Learned estimates of DFT results for known or invented materials (not first-principles results):

ML-r2SCAN run on ScAlIn2 [#63] finished: reflectance at the local minimum of the reflection spectrum = 58 %
ML-r2SCAN run on Zr14Ta11Mo35Pt11 [#6] finished: reflectance at the local minimum of the reflection spectrum = 55 %
ML-r2SCAN run on HfNb2Ni2Ag2PdAu3 [#148] finished: reflectance at the local minimum of the reflection spectrum = 51 %
ML-r2SCAN run on Ca22MgInSn7Rh14 [P4/mmm] finished: reflectance at the local minimum of the reflection spectrum = 40 %
ML-r2SCAN run on CaSiN [#164] finished: reflectance at the local minimum of the reflection spectrum = 19 %
ML-r2SCAN run on ZnOsGe [#109] finished: reflectance at the local minimum of the reflection spectrum = 41 %
ML-r2SCAN run on CaAg4Sb2 [#166] finished: reflectance at the local minimum of the reflection spectrum = 45 %
ML-r2SCAN run on Hf2Zr2Zn4Ni9Ir [#12] finished: reflectance at the local minimum of the reflection spectrum = 48 %
ML-r2SCAN run on Li2Nb4Al3Zn2Ag3 [#123] finished: reflectance at the local minimum of the reflection spectrum = 49 %
ML-r²SCAN+rVV10 run on UTc2O8 [#164] finished: reflectance at the local minimum of the reflection spectrum = 8 %
ML-r2SCAN run on Ba3In2Al9 [#71] finished: reflectance at the local minimum of the reflection spectrum = 60 %
ML-r2SCAN run on Sc3HfIn4 [#139] finished: reflectance at the local minimum of the reflection spectrum = 45 %
ML-r2SCAN run on MoPd2Zr [#119] finished: reflectance at the local minimum of the reflection spectrum = 49 %
ML-r2SCAN run on Mg2RhSi [#194] finished: reflectance at the local minimum of the reflection spectrum = 45 %
ML-r2SCAN run on HoNi3C [#221] finished: reflectance at the local minimum of the reflection spectrum = 37 %
ML-r2SCAN run on TiPtAuAl [#216] finished: reflectance at the local minimum of the reflection spectrum = 38 %
ML-r2SCAN run on Y3TaZnGe3 [#198] finished: reflectance at the local minimum of the reflection spectrum = 41 %
ML-r2SCAN run on Zn3Mg4 [P63/m] finished: reflectance at the local minimum of the reflection spectrum = 81 %
ML-r²SCAN+rVV10 run on Sr2OsGe [#160] finished: reflectance at the local minimum of the reflection spectrum = 39 %
ML-r2SCAN run on YInGe [#63] finished: reflectance at the local minimum of the reflection spectrum = 53 %
ML-r2SCAN run on Sr8CuAg2 [#8] finished: reflectance at the local minimum of the reflection spectrum = 49 %
ML-r2SCAN run on Sc4AsTe2S [#10] finished: reflectance at the local minimum of the reflection spectrum = 28 %
ML-r2SCAN run on Sc3IrGa5 [#189] finished: reflectance at the local minimum of the reflection spectrum = 47 %
ML-r2SCAN run on BaMoZrP2 [#119] finished: reflectance at the local minimum of the reflection spectrum = 36 %